Machine-learning estimates, not calculations

crystal	system	method	binding energy of the complex (positive means attraction) for Fermi energy at the valence band edge [eV]
germanium	C_i–C_i pair	estimated HSE06	2.24